Machine-learning estimates, not calculations

Q: What does ML-estimated r2SCAN+rVV10 give for Pm-3m YbHg(111) on Fm-3m CaF2(111) (remark: this method failed a lab check: work of separation)?
A: The ideal work of separation is 0.67 J/m^2.

Q: What does ML-estimated r2SCAN+rVV10 give for Ga(010) on Cu2O(111) (cuprite structure) (remark: this method failed a lab check: a work of adhesion's change between two substrates)?
A: The ideal work of separation is 1.76 J/m^2.

Task: estimate the ML-estimated r2SCAN+rVV10 result for P21/m TaSe3(001) on Fd-3m PrMg2(110).
Answer: ideal work of separation 2.08 J/m^2

Task: estimate the ML-estimated r2SCAN+rVV10 result for the cubic HoTl(111)/orthorhombic IrGe(011) interface.
Answer: ideal work of separation 2.92 J/m^2

Q: What does ML-estimated r2SCAN+rVV10 give for the rhombohedral BiI3(01-12)/tetragonal BaMoO4(112) interface?
A: The ideal work of separation is 0.44 J/m^2.

Task: estimate the ML-estimated r2SCAN+rVV10 result for the cubic RuAl(110)/orthorhombic SrZrO3(010) interface (remark: this method failed a lab check: work of separation).
Answer: ideal work of separation 1.65 J/m^2

Q: What does ML-estimated r2SCAN+rVV10 give for P63/mmc Sm(0001) on Pbcm PbO(100) (remark: this method failed a lab check: work of separation)?
A: The ideal work of separation is 0.93 J/m^2.

Q: What does ML-estimated r2SCAN+rVV10 give for Im-3m Li(111) on Fm-3m Ag(100)?
A: The ideal work of separation is 1.86 J/m^2.